These calculated values have been blurred a little, so none is exact.

Based on approximate dielectric-dependent hybrid with spin–orbit coupling, the conduction band step from LaAl$_{0.75}$Y$_{0.25}$O$_{3}$ to PbTiO$_{3}$ for LaAl0.75Y0.25O3/PbTiO3 on SrTiO3(001) (remark: this method failed a lab check: barrier for electrons) is estimated at -2.98 eV.
Approximate DFT (r2SCAN) predicts the E$_{b}$ for Al$_{Ga}^{0}$ + N$_{i}^{-}$ -> (Al$_{Ga}$-N$_{i}$)$^{-}$ (positive if bound) for a pair made of the nitrogen self-interstitial and an aluminum substitutional on gallium in hexagonal GaN to be 0.37 eV.
Estimated (2+/+) double donor level above the valence band for N on O's site next to a vacancy of Sc in cubic Sc2O3 (Ia-3) (approximate DFT (r2SCAN)): 0.70 eV.
Result for In$_{0.5}$Al$_{0.5}$As on In$_{0.5}$Ga$_{0.5}$As(001) with Cu incorporated interstitially at the interface (0.72·10¹⁴ at./cm²), approximate DFT (r2SCAN) level, energy to transfer the dopant from the In$_{0.5}$Ga$_{0.5}$As interior to the interface: 0.02 eV.
Result for diffusion of the Re$_{Co}$-V$_{Co}$ complex in fluorite-type CoSi$_{2}$, approximate DFT (r2SCAN) level, energy of the highest saddle point for an impurity jump: about 1.9 eV.
The (0/2-) transition level above the valence band for a pair made of a tin vacancy and a niobium substitutional on tin in rutile SnO$_{2}$ (remark: the host may rearrange around Nb_Sn–v_Sn(0); Nb_Sn–v_Sn can rearrange into a lower defect), according to approximate PBE0, is about 2.7 eV.
For Fe migration by the interstitial mechanism in SiGe (F-43m, ordered zinc-blende, charge +1, unpaired electrons: 3) (remark: The search reached its limit of time before it had tried every likely hop, so a lower path is likelier than usual), the migration barrier for 3D percolation at the approximate hybrid DFT (HSE06) level of theory is about 0.68 eV.
With the approximate hybrid DFT (HSE06) functional, the E$_{b}$ for neutral pair from neutral constituents (positive if bound) for a pair made of a nitrogen substitutional on oxygen and a chlorine substitutional on oxygen in monoclinic Ga$_{2}$O$_{3}$ works out to about 2.2 eV.
